{"formula": "NaNb0.25Sb0.75O3–LaScO3 heterointerface (substrate: AgTaO3(001))", "xc": "an ML model of a dielectric-dependent hybrid + spin-orbit coupling", "remark": "this method failed a lab check", "E_c(LaScO3) - E_c(NaNb0.25Sb0.75O3) [eV]": 2.82}
{"formula": "β-Ga2O3/β-Al0.75In0.5Ga0.75O3 on β-Al0.25Ga1.75O3(001)", "xc": "an ML model of a dielectric-dependent hybrid + spin-orbit coupling", "remark": "this method failed a lab check", "E_c(β-Al0.75In0.5Ga0.75O3) - E_c(β-Ga2O3) [eV]": 0.03}
{"formula": "β-Ga2O3–β-AlIn0.25Ga0.75O3 heterointerface (substrate: β-Al0.5Ga1.5O3(010))", "xc": "an ML model of a dielectric-dependent hybrid + spin-orbit coupling", "remark": "this method failed a lab check", "E_c(β-AlIn0.25Ga0.75O3) - E_c(β-Ga2O3) [eV]": 0.61}
{"formula": "β-Al0.5Ga1.5O3–β-Al1.25In0.5Ga0.25O3 heterointerface (substrate: β-Ga2O3(001))", "xc": "an ML model of a dielectric-dependent hybrid + spin-orbit coupling", "remark": "this method failed a lab check", "E_c(β-Al1.25In0.5Ga0.25O3) - E_c(β-Al0.5Ga1.5O3) [eV]": 0.07}
{"formula": "β-Al1.25In0.25Ga0.5O3–β-Al0.25Ga1.75O3 heterointerface (substrate: β-Al1.5In0.5O3(001))", "xc": "an ML model of a dielectric-dependent hybrid + spin-orbit coupling", "remark": "this method failed a lab check", "E_c(β-Al0.25Ga1.75O3) - E_c(β-Al1.25In0.25Ga0.5O3) [eV]": -0.46}
{"formula": "PbHf0.75Ti0.25O3/SrZr0.75Hf0.25O3 on Ca0.5Pb0.5HfO3(001)", "xc": "an ML model of a dielectric-dependent hybrid + spin-orbit coupling", "remark": "this method failed a lab check", "E_c(SrZr0.75Hf0.25O3) - E_c(PbHf0.75Ti0.25O3) [eV]": 1.48}
{"formula": "β-AlIn0.25Ga0.75O3–β-AlGaO3 heterointerface (substrate: β-Ga2O3(001))", "xc": "an ML model of a dielectric-dependent hybrid + spin-orbit coupling", "remark": "this method failed a lab check", "E_c(β-AlGaO3) - E_c(β-AlIn0.25Ga0.75O3) [eV]": 0.36}
{"formula": "AgNbO3–LaGaO3 heterointerface (substrate: LaAlO3(001))", "xc": "an ML model of a dielectric-dependent hybrid + spin-orbit coupling", "remark": "this method failed a lab check", "E_c(LaGaO3) - E_c(AgNbO3) [eV]": 2.63}
{"formula": "β-Al1.5Ga0.5O3/β-Al0.75Ga1.25O3 on β-Al1.25Ga0.75O3(−201)", "xc": "an ML model of a dielectric-dependent hybrid + spin-orbit coupling", "remark": "this method failed a lab check", "E_c(β-Al0.75Ga1.25O3) - E_c(β-Al1.5Ga0.5O3) [eV]": -0.68}
{"formula": "K0.5Ag0.5NbO3–BaHf0.25Ge0.75O3 heterointerface (substrate: AgNbO3(001))", "xc": "an ML model of a dielectric-dependent hybrid + spin-orbit coupling", "remark": "this method failed a lab check", "E_c(BaHf0.25Ge0.75O3) - E_c(K0.5Ag0.5NbO3) [eV]": 0.76}
{"formula": "KTa0.25Sb0.75O3–K0.5Na0.5SbO3 heterointerface (substrate: SrTiO3(001))", "xc": "an ML model of a dielectric-dependent hybrid + spin-orbit coupling", "remark": "this method failed a lab check", "E_c(K0.5Na0.5SbO3) - E_c(KTa0.25Sb0.75O3) [eV]": -1.27}
{"formula": "Sr0.5Pb0.5SnO3–AgTaO3 heterointerface (substrate: PrScO3(001))", "xc": "an ML model of a dielectric-dependent hybrid + spin-orbit coupling", "remark": "this method failed a lab check", "E_c(AgTaO3) - E_c(Sr0.5Pb0.5SnO3) [eV]": -0.08}
{"formula": "Ba0.5Sr0.5Hf0.5Sn0.5O3/KTaO3 on LaAl0.75Ga0.25O3(001)", "xc": "an ML model of a dielectric-dependent hybrid + spin-orbit coupling", "remark": "this method failed a lab check", "E_c(KTaO3) - E_c(Ba0.5Sr0.5Hf0.5Sn0.5O3) [eV]": -2.81}
{"formula": "PbSnO3/LaScO3 on Sr0.5Pb0.5Zr0.5Sn0.5O3(001)", "xc": "an ML model of a dielectric-dependent hybrid + spin-orbit coupling", "remark": "this method failed a lab check", "E_c(LaScO3) - E_c(PbSnO3) [eV]": 2.55}
{"formula": "La0.5Y0.5Al0.75In0.25O3–CaHf0.75Ti0.25O3 heterointerface (substrate: GdScO3(001))", "xc": "an ML model of a dielectric-dependent hybrid + spin-orbit coupling", "remark": "this method failed a lab check", "E_c(CaHf0.75Ti0.25O3) - E_c(La0.5Y0.5Al0.75In0.25O3) [eV]": -1.77}
{"formula": "PbZrO3–PbHfO3 heterointerface (substrate: BaZr0.75Sn0.25O3(001))", "xc": "an ML model of a dielectric-dependent hybrid + spin-orbit coupling", "remark": "this method failed a lab check", "E_c(PbHfO3) - E_c(PbZrO3) [eV]": -0.04}
{"formula": "β-AlGaO3–β-Al1.5In0.5O3 heterointerface (substrate: β-Ga2O3(010))", "xc": "an ML model of a dielectric-dependent hybrid + spin-orbit coupling", "remark": "this method failed a lab check", "E_c(β-Al1.5In0.5O3) - E_c(β-AlGaO3) [eV]": -0.29}
{"formula": "SrTiO3/AgTa0.5Nb0.5O3 on AgSbO3(001)", "xc": "an ML model of a dielectric-dependent hybrid + spin-orbit coupling", "remark": "this method failed a lab check", "E_c(AgTa0.5Nb0.5O3) - E_c(SrTiO3) [eV]": -0.34}
{"formula": "LaAl0.25Lu0.75O3–KTa0.25Nb0.75O3 heterointerface (substrate: KNb0.5Sb0.5O3(001))", "xc": "an ML model of a dielectric-dependent hybrid + spin-orbit coupling", "remark": "this method failed a lab check", "E_c(KTa0.25Nb0.75O3) - E_c(LaAl0.25Lu0.75O3) [eV]": -3.72}
{"formula": "LaSc0.75Y0.25O3–Mn0.5Ba0.5GeO3 heterointerface (substrate: BaSnO3(001))", "xc": "an ML model of a dielectric-dependent hybrid + spin-orbit coupling", "remark": "this method failed a lab check", "E_c(Mn0.5Ba0.5GeO3) - E_c(LaSc0.75Y0.25O3) [eV]": -4.04}
{"formula": "Sr0.5Pb0.5SnO3–CaHfO3 heterointerface (substrate: LaScO3(001))", "xc": "an ML model of a dielectric-dependent hybrid + spin-orbit coupling", "remark": "this method failed a lab check", "E_c(CaHfO3) - E_c(Sr0.5Pb0.5SnO3) [eV]": 2.48}
{"formula": "β-Al0.75In0.5Ga0.75O3/β-Al1.5Ga0.5O3 on β-Ga2O3(001)", "xc": "an ML model of a dielectric-dependent hybrid + spin-orbit coupling", "remark": "this method failed a lab check", "E_c(β-Al1.5Ga0.5O3) - E_c(β-Al0.75In0.5Ga0.75O3) [eV]": 1.20}
{"formula": "YLuO3–BiInO3 heterointerface (substrate: KTa0.25Nb0.75O3(001))", "xc": "an ML model of a dielectric-dependent hybrid + spin-orbit coupling", "remark": "this method failed a lab check", "E_c(BiInO3) - E_c(YLuO3) [eV]": -2.33}
{"formula": "KTaO3–PbHfO3 heterointerface (substrate: KNbO3(001))", "xc": "an ML model of a dielectric-dependent hybrid + spin-orbit coupling", "remark": "this method failed a lab check", "E_c(PbHfO3) - E_c(KTaO3) [eV]": 0.17}
{"formula": "Ba0.5Sr0.5ZrO3/Ba0.5Sr0.5HfO3 on PbZr0.25Sn0.75O3(001)", "xc": "an ML model of a dielectric-dependent hybrid + spin-orbit coupling", "remark": "this method failed a lab check", "E_c(Ba0.5Sr0.5HfO3) - E_c(Ba0.5Sr0.5ZrO3) [eV]": 0.44}
{"formula": "KNbO3–Ba0.5Sr0.5TiO3 heterointerface (substrate: PrScO3(001))", "xc": "an ML model of a dielectric-dependent hybrid + spin-orbit coupling", "remark": "this method failed a lab check", "E_c(Ba0.5Sr0.5TiO3) - E_c(KNbO3) [eV]": 0.49}
{"formula": "β-Al0.75In0.25GaO3–β-Al0.75Ga1.25O3 heterointerface (substrate: β-Al0.75In0.5Ga0.75O3(010))", "xc": "an ML model of a dielectric-dependent hybrid + spin-orbit coupling", "remark": "this method failed a lab check", "E_c(β-Al0.75Ga1.25O3) - E_c(β-Al0.75In0.25GaO3) [eV]": 0.20}
{"formula": "β-Al0.25In0.25Ga1.5O3–β-Al0.5Ga1.5O3 heterointerface (substrate: β-Al0.25Ga1.75O3(001))", "xc": "an ML model of a dielectric-dependent hybrid + spin-orbit coupling", "remark": "this method failed a lab check", "E_c(β-Al0.5Ga1.5O3) - E_c(β-Al0.25In0.25Ga1.5O3) [eV]": 0.40}
{"formula": "β-Al0.25Sc0.5Y1.25O3–β-Al0.5In0.25Ga1.25O3 heterointerface (substrate: β-Al0.25Ga1.75O3(001))", "xc": "an ML model of a dielectric-dependent hybrid + spin-orbit coupling", "remark": "this method failed a lab check", "E_c(β-Al0.5In0.25Ga1.25O3) - E_c(β-Al0.25Sc0.5Y1.25O3) [eV]": -1.77}
{"formula": "LaInO3–SrSn0.25Ti0.75O3 heterointerface (substrate: LaInO3(001))", "xc": "an ML model of a dielectric-dependent hybrid + spin-orbit coupling", "remark": "this method failed a lab check", "E_c(SrSn0.25Ti0.75O3) - E_c(LaInO3) [eV]": -1.32}
{"formula": "β-Ga2O3–β-Al1.25Ga0.75O3 heterointerface (substrate: β-Ga2O3(001))", "xc": "an ML model of a dielectric-dependent hybrid + spin-orbit coupling", "remark": "this method failed a lab check", "E_c(β-Al1.25Ga0.75O3) - E_c(β-Ga2O3) [eV]": 1.09}
{"formula": "Ca0.5Pb0.5SnO3–BiAlO3 heterointerface (substrate: KNbO3(001))", "xc": "an ML model of a dielectric-dependent hybrid + spin-orbit coupling", "remark": "this method failed a lab check", "E_c(BiAlO3) - E_c(Ca0.5Pb0.5SnO3) [eV]": -0.85}